Values estimated by a neural network for materials that may not exist:

crystal, functional, interface energy E_int [J/m2]
ScIr2 on GaAs(001), ML-r²SCAN, 0.41